All values below are estimates from a machine-learned model of what the named method would give, not calculations or measurements. Some random noise has been added.

For the Mo(110)/CrB-type NbB(010) stack with B at a dose of 2.4e14 cm^-2 between the layers (remark: not checked against measurements), the relaxed adhesion energy (work per area to split the interface, minimized over which surface keeps the impurity) at the ML-predicted DFT-r2SCAN level of theory is 4.2 J m-2.
Next is a complex of vanadium at an interstitial site and an O-on-N substitution in wurtzite GaN, where ML-predicted DFT-HSE06 puts the E_b (positive means attraction) for neutral defects at 0.29 eV.
Note on the (Hf_i + Zn_i) complex in α-Ge: binding energy (positive if they attract) (between neutral defects) with ML-predicted DFT-HSE06 is 1.2 eV.
System: the nearest-neighbour configuration of Ni on the W sublattice and a single Bi atom replacing W in single-layer WS2; functional: ML-predicted DFT-HSE06; defect-pair binding energy (all species neutral, positive for attraction): 1.4 eV.
For a system consisting of an overlayer of Tl(0001) on V-terminated aluminium diboride-type VB2(0001) with F impurities at 1.3e15 cm⁻² at the buried interface (remark: not checked against measurements), the ML-predicted DFT-r2SCAN relaxed film-substrate work of separation is 0.4 J m-2.
According to ML-predicted DFT-HSE06, the binding energy (positive if they attract) (between neutral defects) for a pair made of a B atom occupying a Ti lattice site and a Nb interstitial in anatase (titanium dioxide) equals about 4.85 eV.
With the ML-predicted DFT-r2SCAN functional, the interfacial segregation energy for the Y3Au2 (relaxed from COD 2018283)/Si(001) heterointerface hosting the Zr_i defect (remark: an idealized interface) works out to -2.7 eV.
The value we adopt for the ML-predicted r2SCAN+rVV10 relaxed work of separation (cost per unit area of detaching the film, with the impurity on the more favourable face) of the Sn(100)/Sc-terminated aluminium diboride-type ScB2(0001) junction incorporating 4.5 atoms/nm² of Cl (remark: this method has passed no lab check, and failed one on pairs that react) is 0.9 J m-2.
If you need the binding energy (positive if they attract) (between neutral defects) for a cobalt–scandium defect pair (Co_B–Sc_B) in boron nitride (BN) (F4̄3m), ML-predicted DFT-HSE06 gives 0.6 eV.
Note on the a-Y0.9Hf0.1O1.55/SiGe3(001) heterointerface hosting S at a site normally held by Si (remark: an idealized interface; a learned potential made the glass): dopant segregation energy (positive if the dopant prefers the semiconductor interior to every interface site) with ML-predicted DFT-r2SCAN is -1.2 eV.
Method: ML-predicted DFT-HSE06; property: defect-pair binding energy; structure: As on the Mo sublattice directly beside the Ag_Te substitutional defect in single-layer MoTe2 (remark: all defects neutral); value: 0.8 eV.
In the case of As on Al's site next to W on Al's site in theta-Al2O3 (C2/m), the binding energy Eb for neutral defects (positive = bound) from ML-predicted DFT-HSE06 is about 1.3 eV.
Property: association energy for neutral pair from neutral constituents (isolated defects minus complex); system: a N–Ni defect pair (N$_\text{i}$–Ni$_\text{i}$) in zinc-blende Si$_{0.5}$Ge$_{0.5}$ (ordered arrangement of the alloy atoms); ML-predicted DFT-HSE06 value: about 1.9 eV.
ML-predicted DFT-HSE06 predicts the pairing energy (neutral pair from neutral constituents, energy cost of separating the pair) for P on N's site next to interstitial Ni in BN (F-43m) to be 1.5 eV.
